Si0.90625Sn0.09375/CdSe on AlP0.8125Sb0.1875(001)
functional: ML-HSE06 + spin-orbit coupling
remark: this method failed a lab check
valence band offset E_v(Si0.90625Sn0.09375) − E_v(CdSe): 0.62 eV